# Values estimated by a neural network for real and hypothetical materials

When Pt(111) on top of LiNbO$_3$(11$\bar{2}$0) (lithium niobate type) is calculated with ML-r²SCAN+rVV10 with HSE06 band edges, the electron barrier is 1.52 eV.